# Predictions of a model fitted to DFT for possibly hypothetical materials (not first-principles results)

| compound | space group | method | ionization potential [eV] |
|---|---|---|---|
| (20-1) Zn4Cd7Se10S surface | C2 | ML-r²SCAN | 6.0 |